A machine-learned model estimated all of the following values to approximate the stated functional; they are not calculations or measurements. Some random noise has been added.

In the ML-estimated HSE06 description of a defect pair in ZnTe (F-43m) with the Mo interstitial next to the Al-on-Zn substitution, the pair binding strength (energy by which the neutral pair lies below its separate neutral constituents) is about 0.7 eV.
The ML-estimated HSE06 functional places the neutral complex binding energy for one Sc atom in place of a host Cu atom adjacent to an empty Cu lattice site in cuprite Cu2O at 3.2 eV.
As for a defect pair in ZnSe (F-43m) with the C-on-Se substitution next to an interstitial Sc atom, the pairing energy (isolated neutral defects minus neutral pair, positive if bound) with ML-estimated HSE06 comes out at 4.5 eV.
The ML-estimated HSE06 data give the neutral-state binding energy for the nearest-neighbour configuration of Mn at a site normally held by Cd and Cl occupying one Te site in zinc-blende CdTe as 0.3 eV.
ML-estimated HSE06 puts the pair binding energy (neutral charge states, negative if unbound) for a vacancy left by a missing Zn atom immediately neighbouring the Mn-on-Zn substitution in zinc-blende ZnTe at 2.2 eV.
Our ML-estimated HSE06 estimate of the binding energy (neutral pair relative to its separate neutral parts, positive if bound) for zinc-blende CdTe with a single Cu interstitial sitting right next to substitutional Mo on the Cd site is -0.01 eV.
For an interstitial N atom in the first coordination shell of the Co interstitial in zinc-blende GaSb, the binding energy (cost of moving the two defects far apart, all species neutral) expected from ML-estimated HSE06 is about 2.10 eV.
The table lists the ML-estimated HSE06 neutral-state binding energy for the nearest-neighbour configuration of B substituting for Si and a single Au atom replacing Si in Si3N4 as 1.9 eV.
The ML-estimated HSE06 prediction for the defect-defect binding energy of the 1NN complex of an interstitial H atom with an interstitial H atom in Si3N4 (P63/m) (remark: all defects neutral) is 2.2 eV.
In ML-estimated HSE06, the pair binding energy associated with a defect pair in monolayer WS2 with a single Au adatom next to the Ta_W substitutional defect (remark: all defects neutral) is 1.0 eV.
In the case of Mo at an interstitial site adjacent to a single Si atom replacing Sb in GaSb (F-43m), the binding energy (separated minus paired, all defects neutral) from ML-estimated HSE06 is 0.87 eV.
The table lists the ML-estimated HSE06 binding energy (drop in energy from two distant neutral defects to one neutral pair) for CaF2 (Fm-3m) containing substitutional Au on the Ca site and Mg at a site normally held by Ca as nearest neighbours as 1.10 eV.
The ML-estimated HSE06 prediction for the association energy (energy released on pairing, with all species neutral) of C at a site normally held by O and S at a site normally held by O on neighbouring sites in cuprite Cu2O is -0.4 eV.
Q: What is the ML-estimated HSE06 complex binding energy (sum of the two neutral formation energies minus that of the neutral pair) for a pair of adjacent defects in ZnO comprising the Au interstitial and Au substituting for Zn? A: 2.1 eV.
For the neutral-pair binding energy (positive when the pair is more stable than its separate neutral parts) for the Hf_Mo substitutional defect immediately neighbouring one W atom adsorbed on the sheet in monolayer MoSe2, the ML-estimated HSE06 value is 1.5 eV.
